Neural-network predictions for known or invented materials (not calculations):

P2Sb2S7 (Imm2), Sb vacancy (V(Sb)), in the growth that favours it most / ML-r²SCAN+rVV10 with HSE06 band edges (remark: further charges may be stable) / defect formation energy E^f for a mid-gap Fermi level: 0.50 eV
film of Au(111) (Fm-3m) on SrSi6N8(100) (Imm2) / ML-r²SCAN+rVV10 with HSE06 band edges (remark: this method failed a lab check) / n-type Schottky barrier height: 2.29 eV